Surrogate-model predictions

* SiC in F-43m, Ti_C bound to a nearest-neighbour C vacancy [+1], 3C: ML-estimated r2SCAN activation energy for migration 5.96 eV
* Si2N2O in Cmc21, Se on interstitial sites in charge state 0, orthorhombic: ML-estimated r2SCAN energy barrier for diffusion (excluding formation) 0.69 eV